Surrogate-model predictions

[surrogate r2SCAN] GeO2, P atom at an interstitial site in charge state +3, α-quartz: migration barrier = 1.69 eV
[surrogate HSE06] monoclinic ZrO2, Ba on Zr's site next to interstitial F (remark: shallow levels aren't counted): ε(-1/-3) above the valence band maximum = 2.28 eV
[ML-r2SCAN] LaAlO3 (R-3c), Mn interstitial with charge +1, rhombohedral: long-range migration barrier = 1.44 eV
[surrogate HSE06] cubic GaP, Te_P-Cu_i pair (remark: shallow levels aren't counted): ε(+2/0) above the valence band maximum = 1.47 eV
[ML-predicted HSE06] rutile SnO2, Si on O's site next to interstitial K: pair binding energy (Si_O(+4) + K_i(+1) → Si_O–K_i(+5)) = -1.05 eV
[estimated HSE06] Si2N2O (Cmc21), Li_i interstitial beside a B_Si substitution: neutral-state association energy = 5.95 eV
[ML-predicted HSE06] β-Ga2O3, Sc on Ga's site next to interstitial Ga: binding energy (positive if they attract) (between neutral defects) = 0.22 eV
[estimated HSE06] SiGe, ordered as zinc blende (the real alloy is random), Ga_Ge substitution next to a H interstitial (remark: shallow levels aren't counted): transition level above valence band (0/-2) = 1.04 eV